| Formula | Symmetry | Theory | Result |
|---|---|---|---|
| VCuSiAs | P4/nmm | ML-r²SCAN | Debye temperature θD 459 K |
| HfNbNi10Ir2Rh | R3 | ML-r²SCAN | resistivity–mean free path product along the worst axis 19.5 ×10⁻¹⁶ Ω m² |
| Sc2VRh5B2 | P4/mbm | ML-r²SCAN | hydrostatic bulk modulus 215 GPa |
| Y4Al12Ag3Au | P4/nmm | ML-r²SCAN | C66 56.4 GPa |